Output of a DFT surrogate for possibly hypothetical materials (not first-principles results)

Task: estimate the ML-RPBE result for the HfTe2(211) surface (space group No. 227).
Answer: E_ads(H) from RPBE 0.20 eV